{"compound": "largely disordered Hf3Ni/amorphous Al2O3 interface", "method": "ML-r²SCAN", "remark": "a learned potential made the glass; this method failed a lab check", "EWF [eV]": 3.61}
{"compound": "(11-1) La3Ge3Br2 surface", "space_group": "C2/m", "method": "ML-r2SCAN+rVV10", "E_surf [J/m^2]": 0.71}
{"compound": "Al3Ge2As3", "space_group": "R3m", "system": "Fe at the Al position", "method": "ML-r2SCAN+rVV10 with HSE06 band edges", "remark": "further charges may be stable", "ε(0/-) − E_v [eV]": 0.61}
{"compound": "K3HgI5", "space_group": "Pnma", "method": "ML-r2SCAN+U+rVV10", "formation energy [eV atom⁻¹]": -1.21}